# Surrogate-model predictions (not simulated directly)

[ML-PBEsol+U] bismuth actinium oxide BiAcO3 in R3m: strongest infrared line = 273 cm-1
[ML-r2SCAN+rVV10] MnPSe4 in C2/m: vibrational free energy (100 K) = 29.5 meV/atom